Estimates for ideal, clean interfaces

Crystal & Functional & Remark & Work of separation (WoS) [J m⁻²] \\
\hline
Cmcm ZrSi(001) on Pnnm FeAs2(010) & surrogate r2SCAN+rVV10 & this method failed a lab check: work of separation & 1.89 \\
TiN(100) covered by LaZn(100) & surrogate r2SCAN+rVV10 & - & 1.69 \\